Compound, Functional, Remark, n-type Schottky barrier height [eV]
monolayer GaSe/Ru(0001) interface, ML-r²SCAN+rVV10 with HSE06 band edges, this method failed a lab check, 0.90